Predictions of a model fitted to DFT for known or invented materials (not simulated directly):

LiCu2AsS4 in I-42m / ML-r²SCAN+rVV10 / ΔHf -0.49 eV atom⁻¹
dicalcium stannate in Imma, no. 74, Va_Ca migration, ion charge: 2, path: the easiest / ML-HSE06 on a learned potential's paths / barrier height for migration 0.67 eV
Lu/CdTe(001) Schottky contact / ML-r²SCAN / interfacial energy σ -1.42 J m⁻²
ordered AgGa0.875Al0.125O2 in C2/m, no. 12 / ML-r²SCAN / rigidity modulus 47.7 GPa